About these data: all values are estimated by a machine-learned model of the named method and are neither calculated nor measured. Some random noise has been added.

When the Mg_Si substitutional defect at the boundary between Si(110) and a film of Ga (α-gallium) (remark: an idealized interface) is treated with surrogate r2SCAN, the energy of segregation (dopant at the optimal interface site minus dopant in the semiconductor) is about -1.9 eV.
Surrogate r2SCAN | the N_Si substitutional defect at the SiGe(001) face beneath a layer of amorphous La0.9Ga0.1O1.5 (remark: an idealized interface; a learned potential made the glass) | bulk-to-interface transfer energy (dopant energy at the best interface site minus that in the semiconductor) | about -1.2 eV
Method: surrogate r2SCAN; property: dopant segregation energy (best interface site relative to the semiconductor interior, negative if the interface is preferred); structure: the Pd_i defect at the plane of contact between amorphous Ti0.6Zn0.4O1.6 and SiGe(001) (remark: an idealized interface; a learned potential made the glass); value: about -0.3 eV.
Using surrogate r2SCAN, we find that the bulk-to-interface transfer energy (dopant energy at the best interface site minus that in the semiconductor) for the ScGe (CrB type)/Si(110) interface with the C_Si substitutional defect (remark: an idealized interface) is about -1.0 eV.
In the case of an interface between ZrGe and Ge(111) containing interstitial S (remark: an idealized interface), the minimum segregation energy (interface minus semiconductor interior, at the most favourable site) from surrogate r2SCAN is -1.4 eV.
Surrogate r2SCAN | Ta3Au on Si(110) with substitutional As on the Si site at the interface (remark: an idealized interface) | dopant segregation energy | -0.8 eV
Within the surrogate r2SCAN approximation, the best-site segregation energy for an interstitial Zr atom at the LaSe/SiGe(001) interface (remark: an idealized interface) takes the value -2.5 eV.
The surrogate r2SCAN dopant segregation energy for B on the Si sublattice where Pt2Ga3 meets Si(111) (remark: an idealized interface) is -0.6 eV.
The surrogate r2SCAN segregation energy per atom (most stable interface position minus a position inside the semiconductor) for substitutional Bi at the interface that SiGe(001) forms with Mg (remark: an idealized interface) is -2.5 eV.
In this work, the interface segregation energy for Ta at an interstitial site where Er5Si3 meets SiGe(001) (remark: an idealized interface) at the surrogate r2SCAN level is -2.4 eV.
